# ML estimates for known or invented materials

Task: estimate the ML-r²SCAN+rVV10 result for a Tl(0001)/Y2SiO5(−111) stack (remark: this method failed a lab check).
Answer: work of separation 0.58 J/m²